Output of a DFT surrogate (not simulated directly)

At the ML-r2SCAN level, a WP2 contact to InAlAs2(110) shows an interface energy of 1.50 J m-2.

At the ML-r2SCAN level, Hf2Au on CdZnTe2(110) shows an interface energy of 0.59 J m-2.

According to ML-r2SCAN, a CuS contact to Si(111) has an interface energy of -0.06 J m-2.

According to ML-r2SCAN, a Ti2N contact to Cd2SeTe(110) has an interface energy of 0.80 J m-2.

According to ML-r2SCAN, a TiRe contact to ZnTe(001) has an interface energy of 0.67 J m-2.

According to ML-r2SCAN, a Zr contact to InP(110) has an interface energy of -2.45 J m-2.

At the ML-r2SCAN level, NbGe2 on SiGe(001) shows an interface energy of 1.24 J m-2.

At the ML-r2SCAN level, a Pt2Ga3 contact to BP(110) shows an interface energy of 1.60 J m-2.

According to ML-r2SCAN, a Co contact to 6H-SiC(0001) has an interface energy of 2.52 J m-2.

According to ML-r2SCAN, a TiH2 contact to InAlAs2(001) has an interface energy of 0.89 J m-2.

According to ML-r2SCAN, an ErSb contact to In2AsP(110) has an interface energy of -0.04 J m-2.

At the ML-r2SCAN level, a Ta5Si3 contact to InAlAs2(001) shows an interface energy of 1.28 J m-2.

At the ML-r2SCAN level, a ReB2 contact to AlSb(001) shows an interface energy of 2.51 J m-2.

At the ML-r2SCAN level, a Ti2Ga3 contact to AlN(000-1) shows an interface energy of 2.09 J m-2.

According to ML-r2SCAN, an YZn contact to β-Ga2O3(100) has an interface energy of -4.57 J m-2.

According to ML-r2SCAN, Mg2Au on Cd2SeTe(001) has an interface energy of -0.18 J m-2.

According to ML-r2SCAN, WIr on F-terminated diamond(001) has an interface energy of -1.01 J m-2.

According to ML-r2SCAN, Hf2Cu on GaAs(001) has an interface energy of -0.08 J m-2.

At the ML-r2SCAN level, a TiRu contact to 6H-SiC(0001) shows an interface energy of 2.33 J m-2.

At the ML-r2SCAN level, TaNi2Ga on Ge(110) shows an interface energy of 0.79 J m-2.

According to ML-r2SCAN, a TiS contact to AlGaN2(000-1) has an interface energy of -0.17 J m-2.

At the ML-r2SCAN level, a La4Rh3 contact to ZnO(0001) shows an interface energy of -3.69 J m-2.

According to ML-r2SCAN, an YSb contact to diamond(110) has an interface energy of 4.32 J m-2.

According to ML-r2SCAN, an ErPt3 contact to 3C-SiC(001) has an interface energy of 1.03 J m-2.

At the ML-r2SCAN level, ReSi on AlN(10-10) shows an interface energy of 2.41 J m-2.

According to ML-r2SCAN, a ScH2 contact to AlGaN2(000-1) has an interface energy of -0.40 J m-2.

According to ML-r2SCAN, a TiAl2 contact to 4H-SiC(000-1) has an interface energy of 1.60 J m-2.

According to ML-r2SCAN, YPd3 on Si(001), with segregated O has an interface energy of -0.82 J m-2.

According to ML-r2SCAN, a Nb3Sn contact to ZnO(0001) has an interface energy of -1.49 J m-2.

At the ML-r2SCAN level, a NiZn contact to CdSe(0001) shows an interface energy of 0.67 J m-2.

At the ML-r2SCAN level, a PdIn contact to AlGaSb2(001) shows an interface energy of 0.49 J m-2.

According to ML-r2SCAN, a ScIr2 contact to Ge(001) has an interface energy of 0.31 J m-2.